Machine-learning estimates, not calculations

We ran ML-predicted DFT-r2SCAN on diffusion of Si-site Y via Si vacancies in 4H-SiC (neutral charge state) and found that its migration barrier is 5 eV.